Machine-learning estimates for known or invented materials (not first-principles results):

amorphous 71.3HfO2–22.3ZrO2–6.4Al2O3 (mol%)
functional: ML-r2SCAN+rVV10
remark: a learned potential made the glass
Young's modulus E: 149 GPa

β-Al0.5In0.25Ga1.25O3–β-AlGaO3 heterointerface, pseudomorphic on β-Al0.25Ga1.75O3(010)
functional: an ML model of a dielectric-dependent hybrid + SOC
remark: this method failed a lab check
CBO (β-AlGaO3 relative to β-Al0.5In0.25Ga1.25O3): 0.9 eV

Ca3Ga2N4 (C2/c), Li on Ca's site, in the growth that favours it most
functional: ML-r2SCAN with HSE06 band edges
remark: further charges may be stable
formation energy (E_F = E_g/2): 0.5 eV

BaCuAl (#71), (031) surface
functional: ML-r²SCAN
work function: 2.6 eV